Au$_5$Sb (gold antimonide) in No. 204 was studied in ML-r²SCAN, where its cohesive energy with SOC equals 3.3 eV/atom.
NiMg2Te3 in P21/m was studied in ML-r2SCAN+rVV10, where its cohesive energy with SOC equals 3.2 eV/atom.
Sr4RhTi3O12 in C2/m was studied in ML-r²SCAN, where its cohesive energy with SOC equals 6.1 eV/atom.
LaPd$_2$Ga$_3$ intermetallic in No. 12 was studied in ML-r²SCAN, where its cohesive energy with SOC equals 4.2 eV/atom.
ordered Ni$_7$Sb$_{0.5}$As$_{0.5}$ in No. 225 was studied in ML-r²SCAN, where its cohesive energy with SOC equals 4.4 eV/atom.
Te2Ni3Ga6 in P-62m was studied in ML-r²SCAN, where its cohesive energy with SOC equals 3.3 eV/atom.
Tl$_5$Ba$_3$Br$_{12}$ (thallium barium bromide) in No. 12 was studied in ML-r2SCAN+rVV10, where its cohesive energy with SOC equals 3.1 eV/atom.
Within ML-r²SCAN, Rh$_2$PdSn intermetallic in No. 139 is found to have a cohesive energy with SOC of 4.7 eV/atom.
Within ML-r2SCAN+rVV10, magnesium gallium selenide (MgGa$_2$Se$_4$) in No. 166 is found to have a cohesive energy with SOC of 3.5 eV/atom.
Within ML-r²SCAN, HfPt$_2$Si$_6$ (hafnium platinum silicide) in No. 12 is found to have a cohesive energy with SOC of 5.4 eV/atom.
Within ML-r2SCAN+rVV10, CsSr$_8$BiP$_2$Se$_4$ in No. 14 is found to have a cohesive energy with SOC of 4.0 eV/atom.
Within ML-r²SCAN, Mg$_3$Y$_2$Ir$_2$ intermetallic in No. 12 is found to have a cohesive energy with SOC of 4.3 eV/atom.
DyCd$_8$ intermetallic in No. 139 was studied in ML-r²SCAN, where its cohesive energy with SOC equals 1.7 eV/atom.
Within ML-r²SCAN, V2FeCuRh12 in P-3m1 is found to have a cohesive energy with SOC of 5.3 eV/atom.
Within ML-r²SCAN, Y$_4$SiSn$_8$ in No. 25 is found to have a cohesive energy with SOC of 4.0 eV/atom.
Zn2AlSbO6 in R3 was studied in ML-r²SCAN, where its cohesive energy with SOC equals 4.7 eV/atom.
RbSrBiI$_6$ (rubidium strontium bismuth iodide) in No. 149 was studied in ML-r2SCAN+rVV10, where its cohesive energy with SOC equals 2.5 eV/atom.
Mn$_6$Zn$_3$Ga$_2$Ir intermetallic in No. 187 was studied in ML-r²SCAN, where its cohesive energy with SOC equals 3.2 eV/atom.
Ba$_3$TlCl (barium thallium chloride) in No. 11 was studied in ML-r2SCAN+rVV10, where its cohesive energy with SOC equals 3.2 eV/atom.
Within ML-r²SCAN, La$_2$YHf$_3$TaCo$_3$ in No. 123 is found to have a cohesive energy with SOC of 5.2 eV/atom.
Within ML-r²SCAN, SrHf6InRu4Pt2 in P4/mmm is found to have a cohesive energy with SOC of 6.1 eV/atom.
Zr2V4Al3N3 in C2/c was studied in ML-r²SCAN, where its cohesive energy with SOC equals 5.6 eV/atom.
Nd$_3$SbTe$_2$ in No. 71 was studied in ML-r2SCAN+rVV10, where its cohesive energy with SOC equals 4.9 eV/atom.
Within ML-r²SCAN, Pd3Bi2Sb2 in C2/m is found to have a cohesive energy with SOC of 3.2 eV/atom.
Within ML-r²SCAN, GeZnHgBi in No. 38 is found to have a cohesive energy with SOC of 1.8 eV/atom.
LaNdO$_3$ (lanthanum neodymium oxide) in No. 11 was studied in ML-r²SCAN, where its cohesive energy with SOC equals 6.9 eV/atom.
Sc$_6$PtAu$_5$ intermetallic in No. 65 was studied in ML-r²SCAN, where its cohesive energy with SOC equals 4.9 eV/atom.
RaTe$_2$ (radium telluride) in No. 15 was studied in ML-r2SCAN+rVV10, where its cohesive energy with SOC equals 3.4 eV/atom.
Ca$_3$Au$_8$Ge (calcium gold germanide) in No. 160 was studied in ML-r²SCAN, where its cohesive energy with SOC equals 3.8 eV/atom.
Within ML-r²SCAN, Sr3Sc2InBi6Pd12 in Amm2 is found to have a cohesive energy with SOC of 3.8 eV/atom.
zinc metastannate (ZnSnO$_3$) in No. 161 was studied in ML-r²SCAN, where its cohesive energy with SOC equals 4.4 eV/atom.
Within ML-r²SCAN, ScRhLiZn intermetallic in No. 47 is found to have a cohesive energy with SOC of 3.6 eV/atom.